Machine-learning estimates, not calculations

ML-estimated HSE06 run on monoclinic HfO2, Lu_Hf substitutional defect and Li substituting for Hf on neighbouring sites (remark: shallow levels aren't counted) finished: -1/-2 level relative to the VBM = 1.42 eV
ML-estimated HSE06 run on HfZrO4 (space group Pc), nearest-neighbour pair of a single Lu atom replacing Zr and Be occupying one Zr site, an ordered alloy finished: binding energy (positive if they attract) (Fermi level at the host's own trapped hole's level) = 1.04 eV
ML-estimated HSE06 run on anatase TiO2, N_O substitution paired with interstitial fluorine finished: binding energy (positive if they attract) (between neutral defects) = 1.51 eV
ML-estimated HSE06 run on bulk 2H-MoS2, Sn at a Mo site beside a Na_Mo substitution (remark: shallow levels aren't counted) finished: ε(0/-1) − E_V = 0.08 eV
ML-r2SCAN run on Sc2O3 (space group Ia-3), Co_i [+3], bixbyite finished: migration energy = 2.06 eV
estimated HSE06 run on SiGe, ordered as zinc blende (the real alloy is random), substitutional selenium on the silicon sublattice next to a lithium interstitial finished: fixed-charge binding energy (q = -1) = 0.48 eV
ML-estimated HSE06 run on C (space group Fd-3m), sodium interstitial beside interstitial hydrogen finished: binding energy evaluated at the conduction band's bottom = 2.14 eV
estimated r2SCAN run on SiC (space group P63mc), Hf migration by the interstitial mechanism, 4H, charge +2 finished: energy barrier for diffusion (excluding formation) = 2.38 eV
ML-estimated HSE06 run on wurtzite BeO, 1NN complex of Nb at a site normally held by Be with one Cr atom in an interstitial position (remark: shallow levels aren't counted) finished: E(-1/-2) − E_VBM = 8.52 eV
surrogate HSE06 run on wurtzite ZnO (space group P63mc), one Cl atom in place of a host O atom paired with a single Y atom replacing Zn at nearest-neighbour distance finished: binding energy with pair and constituents neutral = -0.66 eV
estimated HSE06 run on diamond-cubic Ge, Si-on-Ge substitution directly beside Cl substituting for Ge (remark: shallow levels aren't counted) finished: (0/-1) level measured from the valence band maximum = 0.73 eV
ML-estimated HSE06 run on low quartz (SiO2), Be on Si's site next to interstitial Cr (remark: shallow levels aren't counted) finished: transition level above valence band (+2/+1) = 0.21 eV
surrogate HSE06 run on diamond cubic Si (space group Fd-3m), Sb on Si's site next to interstitial Mn finished: charge-neutral pair binding energy = 0.2 eV
surrogate HSE06 run on SrTiO3 (space group I4/mcm), Ta migration by the interstitial mechanism, tetragonal, charge +3 finished: energy barrier for diffusion (excluding formation) = 2.17 eV
ML-estimated r2SCAN run on ZnSe (space group F-43m), tungsten migration by the interstitial mechanism, zinc-blende, charge 0 finished: rate-limiting migration barrier = 1.15 eV
surrogate r2SCAN run on Al2O3, interstitial Sb carrying total charge +1, θ-phase finished: diffusion barrier = 0.46 eV
ML-estimated HSE06 run on β-Ga2O3, vacancy on the Ga sublattice as a nearest neighbour of the Ga vacancy (remark: shallow levels aren't counted) finished: +2/0 level relative to the VBM = 1.26 eV
surrogate HSE06 run on hexagonal La2O3, Sc on La's site next to Si on La's site finished: binding energy (positive if they attract) (Fermi level at the conduction band's bottom) = -0.08 eV
surrogate HSE06 run on quartz-type GeO2, F interstitial as a nearest neighbour of substitutional C on the O site (remark: shallow levels aren't counted) finished: transition level above valence band (+4/+3) = 0.42 eV
ML-predicted HSE06 run on wurtzite AlN (space group P63mc), one Fe atom in place of a host Al atom in the first coordination shell of one Te atom in place of a host N atom (remark: shallow levels aren't counted) finished: +1/0 thermodynamic level (from VBM) = 2.65 eV
ML-predicted HSE06 run on cubic Y2O3 (space group Ia-3), 1NN complex of Ge at a site normally held by Y with one Ga atom in place of a host Y atom finished: binding energy of the +2 complex = 0.52 eV
ML-HSE06 run on bixbyite In2O3 (space group Ia-3), nearest-neighbor pair of W substituting for In and a Mo atom occupying an In site finished: complex binding energy for total charge +4 = -0.9 eV
estimated HSE06 run on hafnon (HfSiO4), Ga_Si-La_Hf pair finished: complex binding energy, Ga_Si(0) + La_Hf(+1) → Ga_Si–La_Hf(+1) = 0.23 eV
estimated HSE06 run on rutile SnO2, complex of C in place of one O atom and a V_Sn vacancy (remark: shallow levels aren't counted) finished: +2/0 level, VBM-referenced = 2.5 eV